Estimates, from a fitted model

For each compound: ML-estimated thermal conductivity λ [W/(m K)]; ML-estimated volume per atom V₀ [Å^3]; ML-estimated bulk modulus [GPa]; ML-estimated Debye temperature Θ_D [K]
CdCr$_{3}$Se$_{10}$: 1.35, 23, 42.9, 219
RuCd$_{2}$O$_{4}$: 3.20, 12.6, 147, 331
Cu$_{2}$Ca$_{2}$Ge$_{3}$H$_{4}$S$_{12}$: 0.93, 19.5, 41.3, 291
ordered Cs$_{0.5}$Na$_{0.5}$Cl: 0.91, 31, 19.2, 196
BiBr2MnS: 0.76, 27, 29.5, 160
Ga$_{2}$Ca$_{5}$Sb$_{6}$: 1.38, 29, 43.9, 243
As2SiS: 5.8, 22, 24.0, 227
Mn$_{3}$Nd$_{2}$Sb$_{4}$Te$_{12}$ (C2/m, monoclinic): 0.80, 30, 38.9, 175
P$_{2}$S$_{3}$: 2.91, 23, 13.7, 226
Ag$_{3}$NbS$_{3.92}$Se$_{0.08}$: 0.90, 25, 26.3, 182
Nd$_{14}$Ba$_{12}$O$_{33}$: 1.38, 18.2, 97, 322
SbS: 1.44, 25, 26.8, 202
BiAgTeSe: 0.462, 27, 53, 163
CoTmSi: 7.2, 16.2, 121, 363
Cd$_{0.4}$Mn$_{0.6}$Te: 1.63, 31, 36.8, 166
Zn$_{0.57}$Mg$_{0.43}$O: 16.4, 11.8, 131, 504